These calculated values have been blurred a little, so none is exact

{"compound": "anatase TiO2", "space_group": "I41/amd", "system": "vacancy of O next to a vacancy of Ti", "method": "approximate HSE06", "remark": "the host may rearrange around v_O–v_Ti(0); the host may rearrange around v_Ti(0)", "pairing energy for neutral pair from neutral constituents (energy released on pairing) [eV]": 4.68}
{"compound": "α-gallium nitride", "system": "Li_{Ga}–Li_{Ga} complex", "method": "approximate HSE06", "remark": "the host may rearrange around Li_Ga–Li_Ga(0)", "pairing energy for Li_{Ga}[0] + Li_{Ga}[0] -> (Li_{Ga}-Li_{Ga})[0] (energy released on pairing) [eV]": 2.29}
{"compound": "HfZrO4", "space_group": "Pc", "system": "Al on Hf's site next to Y on Zr's site, an ordered alloy", "method": "approximate HSE06", "remark": "the host may rearrange around Al_Hf–Y_Zr(0)", "pairing energy for neutral pair from neutral constituents (energy released on pairing) [eV]": 0.87}
{"compound": "A-type lanthanum oxide", "system": "F_{O}–N_{O} complex", "method": "approximate HSE06", "pairing energy for E_F = E_v + E_g/2 (energy released on pairing) [eV]": 0}